Estimates, from a fitted model

Columns: ML-estimated direct gap [eV]; ML-estimated bandgap [eV]
RbYSe2 | 3.7, 3.23
P-1 NiBiW2O8 | 3.0, 2.70
Ga1.37Fe0.63O3 | 3.3, 2.67
La0.85Al0.15WN3 | 2.2, 1.63
CuSe3SmSr | 2.2, 1.96
Fe2InO4 | 1.4, 1.05
Ag4Se4Zr | 1.7, 1.39
CuSe3SrTb | 2.2, 2.01
Fe1.6V0.4O3 | 1.9, 1.65
Fe2O8SrTi2 | 2.5, 2.09
Ge0.52Pb0.48S (Pnma, orthorhombic) | 1.5, 1.32
Cd3Cl2S2 | 3.8, 2.91
AgSi0.03Cr0.97P2Se6 | 1.3, 0.94
Ba4N7Si2V | 2.4, 2.13
GeS0.2Se0.8 | 1.3, 1.25
Zn2Si | 1.8, 0.90
GeS0.12Se0.88 | 1.2, 1.21
AsLiSn | 0.8, 0.55
Cu0.9Ag0.1In5O8 | 2.1, 2.27
As2S3SeTl2 | 1.7, 1.83
Pnma Se0.8GeO0.2 | 1.3, 1.36
Hg3I2O2 | 2.0, 2.21
Al4C4Ge | 2.9, 2.25
Pbam CuHgTeI | 1.5, 1.71